Machine-learning estimates, not calculations

ML-r2SCAN+rVV10 run on fcc Cu(111) covered by TaN(101̄0) (P6̄m2) finished: ideal work of separation = 1.88 J m-2
ML-r2SCAN+rVV10 run on cubic LiBr(110) covered by α-CaF₂(111) finished: ideal work of separation = 0.34 J m-2